At the ML-r2SCAN+U and HSE06 level, MnSiF6 [R-3] shows a high-frequency dielectric constant ε_∞ of 2.00.
According to ML-r2SCAN with HSE06 band edges, a Sb contact to ZnO(000-1) (remark: this method failed a lab check) has an n-SBH of 0.73 eV.
According to ML-r²SCAN, YThZn17 [P4_2/m] has a Drude plasma frequency of 4.12 eV.
At the ML-HSE level, NaZn2B2H11 [P-1] shows an estimated E_gap of 6.42 eV.
According to ML-r²SCAN, a ScGa3 contact to AlGaN2(0001) has an interfacial energy per unit area (γ_int) of 0.52 J/m^2.
At the ML-HSE06 + spin-orbit coupling level, In0.5Ga0.5As0.9375P0.0625/In0.25Al0.75As0.75Sb0.25 on InP(001) (remark: this method failed a lab check) shows a conduction band offset of In0.25Al0.75As0.75Sb0.25 with respect to In0.5Ga0.5As0.9375P0.0625 of 0.86 eV.
At the ML-r2SCAN+rVV10 level, I4/mmm Ba2PbO4(001)/P-6m2 WC(11-20), fit 3 (remark: this method failed a lab check) shows a W_sep of 2.58 J/m^2.
At the ML-r²SCAN level, BaSr2Be6As6(10-10) [P-31m] shows an ionization potential of 3.39 eV.
At the ML-r2SCAN+rVV10 level, AlSI [P2_1/c] shows a bulk modulus B_0 of 14.3 GPa.
According to ML-r²SCAN, Nd3PbO6(21-34) [R-3] (remark: 4f levels left out) has an ionization potential of 4.01 eV.
At the ML-r2SCAN+U level, Ba3MnGe2O8 [P-3m1] shows a hole mass of 6.1 m_e.
According to ML-r2SCAN+rVV10 with HSE06 band edges, the Cu(111)/single-layer PtS2 junction (remark: this method failed a lab check) has an n-SBH of 1.02 eV.